# ML estimates for known or invented materials (not simulated directly)

ML-r²SCAN+rVV10 run on trigonal BaSb₂O₆ (101̄2)/monoclinic SrTa₂O₆ (010) finished: shortest distance across the interface = 2.02 angstrom
ML-r²SCAN+rVV10 run on C2/c BiO2(100) on F-43m GaSb(110) finished: shortest distance across the interface = 1.82 angstrom
ML-r²SCAN+rVV10 run on P-3m1 SiTe2(10-10) on R-3c RhF3(01-12) finished: shortest distance across the interface = 1.94 angstrom
ML-r²SCAN+rVV10 run on hexagonal Ti₃AlC₂ (0001)/rhombohedral MgPdF₆ (011̄2) finished: shortest distance across the interface = 1.90 angstrom
ML-r²SCAN+rVV10 run on R-3m AgScO2(01-12) on F-43m SiC(100) finished: shortest distance across the interface = 1.58 angstrom
ML-r²SCAN+rVV10 run on cubic MgTe₂ (100)/cubic RuSe₂ (100) finished: shortest distance across the interface = 2.63 angstrom
ML-r²SCAN+rVV10 run on cubic Lu₂O₃ (110)/cubic Lu₂O₃ (100), coincidence cell 2 finished: shortest distance across the interface = 2.09 angstrom
ML-r²SCAN+rVV10 run on cubic Li (110)/cubic TiIr₃ (100) finished: shortest distance across the interface = 2.54 angstrom
ML-r²SCAN+rVV10 run on Fm-3m LiF(100) on R-3m MgCN2(01-12) finished: shortest distance across the interface = 2.08 angstrom
ML-r²SCAN+rVV10 run on Pnma TiSi(001) on Fm-3m CrN(100) finished: shortest distance across the interface = 1.92 angstrom
ML-r²SCAN+rVV10 run on tetragonal AgIn₅Se₈ (001)/orthorhombic SrGd₂O₄ (001) finished: shortest distance across the interface = 2.17 angstrom
ML-r²SCAN+rVV10 run on cubic YbHg (110)/monoclinic Cu₂SiSe₃ (010) finished: shortest distance across the interface = 2.72 angstrom
ML-r²SCAN+rVV10 run on rhombohedral Ga₂O₃ (011̄2)/orthorhombic CaSnO₃ (010) finished: shortest distance across the interface = 1.90 angstrom
ML-r²SCAN+rVV10 run on Immm Na2PtO2(011) on F-43m GaAs(110) finished: shortest distance across the interface = 2.98 angstrom
ML-r²SCAN+rVV10 run on P63/mmc AlTi4N3(0001) on P63/mmc Ru(10-10), fit 4 finished: shortest distance across the interface = 2.38 angstrom
ML-r²SCAN+rVV10 run on cubic PbSe (100)/orthorhombic AlInN₂ (010) [wurtzite (10-10)] finished: shortest distance across the interface = 2.36 angstrom
ML-r²SCAN+rVV10 run on tetragonal CuAl₂ (110)/tetragonal SnO₂ (100), coincidence cell 3 finished: shortest distance across the interface = 1.75 angstrom
ML-r²SCAN+rVV10 run on cubic HoMg (111)/cubic BN (110) finished: shortest distance across the interface = 2.17 angstrom
ML-r²SCAN+rVV10 run on R3m GeTe(11-20) on C2/c ZrMo2O8(20-1) finished: shortest distance across the interface = 1.98 angstrom
ML-r²SCAN+rVV10 run on orthorhombic V₃B₄ (001)/rhombohedral RbDyS₂ (101̄4) finished: shortest distance across the interface = 2.35 angstrom
ML-r²SCAN+rVV10 run on orthorhombic MgB₄ (001)/cubic PbTe (100) finished: shortest distance across the interface = 2.42 angstrom
ML-r²SCAN+rVV10 run on cubic HfRu (110)/orthorhombic HfSi (210) finished: shortest distance across the interface = 2.44 angstrom
ML-r²SCAN+rVV10 run on I-42d ZnSiAs2(101) on F-43m InAs(110) finished: shortest distance across the interface = 2.44 angstrom
ML-r²SCAN+rVV10 run on cubic Rh (111)/trigonal SrMg₂N₂ (101̄1) finished: shortest distance across the interface = 2.12 angstrom